# ML estimates for known or invented materials (not first-principles results)

[ML-r²SCAN] Li5N4NpY [C2/m]: bulk elastic modulus = 101 GPa
[ML-r²SCAN+rVV10] amorphous Ga40Eu34Te26 oxide (remark: a learned potential made the glass): E_form = -2.17 eV per atom
[ML-r²SCAN] CuO6SnTi2 [Amm2]: bulk elastic modulus = 88 GPa
[ML-r²SCAN] MoO6W [Cm], neutral oxygen-site vacancy, O-rich conditions: defect formation enthalpy ΔHf = 2.78 eV
[an ML model of a dielectric-dependent hybrid with spin–orbit coupling] junction between AgTaO3 and SrSnO3 (substrate: Ba0.5Sr0.5TiO3(001)) (remark: this method failed a lab check): CBO (SrSnO3 relative to AgTaO3) = 0.12 eV
[ML-r²SCAN+rVV10] SrHCl(001) grown on NdMg2(100) (remark: this method failed a lab check): work of separation per unit area = 0.50 J m-2
[ML-r²SCAN+rVV10 with HSE06 band edges] Ti5Si3(10-10)/Mg3BN3(10-10) (remark: this method failed a lab check): barrier height ΦBn = 0.38 eV
[an ML model of a learned potential] non-crystalline Si0.57Y0.27Sc0.11Al0.05O1.785: mass density (ρ) = 3.25 g/cc
[ML-r²SCAN] Cu2HfMg [P6_3/mmc], (0001) slab: r²SCAN ΔE_ads(H) = -0.87 eV
[ML-HSE] Li2Mg2Mn2Te2PtF18 [P-1]: ε_inf = 2.42
[ML-r²SCAN] ThCu6Al6 [Immm]: modulus of elasticity in shear = 82 GPa
[ML-r²SCAN] RhPt2S4 [Imma], Rh and Pt on each other's sites, charge: 0: formation energy of a close antisite pair = -0.09 eV
[an ML model of a dielectric-dependent hybrid with spin–orbit coupling] NaTa0.25Sb0.75O3/Sr0.5Pb0.5Sn0.75Ge0.25O3 on PbHf0.75Sn0.25O3(001) (remark: this method failed a lab check): VBO (NaTa0.25Sb0.75O3 relative to Sr0.5Pb0.5Sn0.75Ge0.25O3) = -0.76 eV
[ML-r²SCAN+rVV10] La6GaGeO2 [Pm-3m]: formation enthalpy = -1.61 eV per atom
[ML-r²SCAN+rVV10] CeO14Pt6 [Pmm2]: modulus of elasticity in shear = 67 GPa
[ML-r²SCAN] CaS2O7 [P21/c], (001) surface: E_vac − E_VBM = 8.42 eV